Surrogate-model predictions for materials that may not exist

When tetragonal In1 La1 Na7 Nd7 O24 Pd7 in I4̄ is calculated with ML-r2SCAN shifted to the HSE06 gap, the Abbe number is 12.9.
When monoclinic As1 F9 Mo1 O1 in P2₁/c is calculated with ML-r2SCAN+rVV10 shifted to the HSE06 gap, the Abbe number is 47.1.
We ran ML-r2SCAN shifted to the HSE06 gap on orthorhombic thallium lead fluoride Tl₂PbF₄ in Pbam and found that its Abbe number is 21.7.
When tetragonal rubidium aluminum bromide RbAlBr₄ in I4̄ is calculated with ML-r2SCAN+rVV10 shifted to the HSE06 gap, the Abbe number is 38.1.